To the reader: each result here is what a machine-learned model estimates the named functional would give, not a calculation or measurement. Some random noise has been added.

At the ML-estimated HSE06 level, the total binding energy (neutral cluster relative to all its separate neutral parts, positive if bound) for the PZnV cluster in germanium is 2.6 eV.
The ML-estimated HSE06 number for the pair dissociation energy (energy needed to split the neutral pair into isolated neutral defects) of a single Cl interstitial next to interstitial Pd in germanium is 0.97 eV.
Going by ML-estimated HSE06, the capture energy (drop in energy on adding one neutral interstitial to the neutral cluster) for the defect in silicon made by adding an interstitial Na atom to the vacancy-centred Bi2V cluster should be 2.0 eV.
Question: For a vacant Si site adjacent to Zn at a site normally held by Ge in SiGe, ordered as zinc blende (the real alloy is random), what is the neutral complex binding energy in ML-estimated HSE06? Answer: 1.6 eV.
Question: For the nearest-neighbour configuration of the Ru_Si substitutional defect and the Cr interstitial in Si, what is the neutral-state binding energy in ML-estimated HSE06? Answer: 1.78 eV.
For Ge on the Si sublattice directly beside Zr at a site normally held by Si in Si (Fd-3m), the pair binding energy (energy of the isolated neutral defects minus that of the neutral pair) at the ML-estimated HSE06 level of theory is about 0.2 eV.
The short answer is that the ML-estimated HSE06 defect-pair binding energy for one Br atom in place of a host Ge atom directly beside Li at a site normally held by Ge in SiGe, ordered as zinc blende (the real alloy is random) (remark: all defects neutral) is 3.5 eV.
Question: For the first-neighbour pair formed by a substitutional Ni atom and a substitutional Cr atom in Si (Fd-3m), what is the neutral-pair binding energy (positive when the pair is more stable than its separate neutral parts) in ML-estimated HSE06? Answer: 1.06 eV.
ML-estimated HSE06 | silicon containing substitutional Ru on the Si site and the Nb-on-Si substitution as nearest neighbours | neutral-state binding energy | 2.3 eV
